According to ML-r2SCAN with HSE06 band edges, the Si(111)/Co2Si interface (remark: this method failed a lab check) has an electron barrier of 0.5 eV.
At the ML-r2SCAN meta-GGA level, MnTl3Sb2S6 (010) (P-1) shows an ionization potential of 4.8 eV.
According to ML-r2SCAN meta-GGA, amorphous Ni45Al12N43 (2.445 g/cc) (remark: a learned potential made the glass) has a static dielectric constant of 15.
According to ML-r2SCAN+U+rVV10, C4H4Cd3O10P2 (P-1) has a mean electron effective mass of 1.7 electron masses.